To the reader: each result here is what a machine-learned model estimates the named functional would give, not a calculation or measurement. Some random noise has been added.

For a system consisting of the vacancy-centred CMg2V cluster in diamond cubic Si, the surrogate HSE06 full dissociation energy (cost of separating the cluster into a vacancy and individual dopants, all neutral) is 4.43 eV.
Note on the Yb/SiGe(110) heterointerface hosting an extra zirconium atom between lattice sites (remark: an idealized interface): best-site segregation energy (interface minus semiconductor interior) with surrogate r2SCAN is about -1.10 eV.
In this work, the binding energy Eb for neutral pair from neutral constituents (isolated defects minus complex) for a nearest-neighbor V_B–Se_N pair in zinc-blende BN at the surrogate HSE06 level is 8.77 eV.
Going by surrogate HSE06, the binding energy (positive if they attract) (between neutral defects) for a complex of Ge-site vanadium and Ge-site As in zinc blende SiGe (an ordered alloy) should be 0.5 eV.
For reference, the surrogate HSE06 binding energy (positive if they attract) (between neutral defects) for Ge on Ca's site next to interstitial Hf in CaF2 (Fm-3m) is 2.1 eV.
System: an interstitial oxygen atom trapped by a complex of one vacancy and four Zn on adjoining lattice sites in α-Ge; functional: surrogate HSE06; capture energy (drop in energy on adding one neutral interstitial to the neutral cluster): about 2.57 eV.
When the tungsten interstitial at the buried interface of ErSi-covered Si(110) (remark: an idealized interface) is treated with surrogate r2SCAN, the segregation energy per atom (most stable interface position minus a position inside the semiconductor) is about -1.6 eV.
We report the surrogate r2SCAN interface segregation energy for interstitial scandium at the interface of a-Ti₀.₈B₀.₂O₁.₆₃N₀.₁₈ on SiGe(001) (remark: an idealized interface; a learned potential made the glass) as -5.26 eV.
The surrogate HSE06 result for the binding energy (energy released on pairing) for neutral pair from neutral constituents of a substitutional Zn impurity adjacent to a substitutional Sn impurity (ZnSi–SnSi) in elemental silicon is 0.66 eV.
Entry for Zr₅Ge₃ on Si(111) with zinc at a site normally held by Si at the interface (remark: an idealized interface): surrogate r2SCAN segregation energy (energy change on moving the dopant from inside the semiconductor to its most stable interface site) = -1.84 eV.
In surrogate r2SCAN, the relaxed separation energy per unit area associated with Co(0001)/TaN-terminated ε-Fe2N-structured Ta₂N(-12-11) with an amount of phosphorus equivalent to 1/3 ML between film and substrate (remark: not checked against measurements) is 3.9 J/m2.
